Machine-learning estimates, not calculations

- ZnTe, substitutional lanthanum on the zinc site adjacent to substitutional magnesium on the zinc site (La(Zn)–Mg(Zn)): ML-predicted DFT-HSE06 pair binding energy (positive if bound) for neutral defects 0.07 eV
- fluorite-type CaF2, vacancy-assisted diffusion of substitutional iodine on fluorine sites, q = +1: surrogate DFT-r2SCAN migration barrier 2.09 eV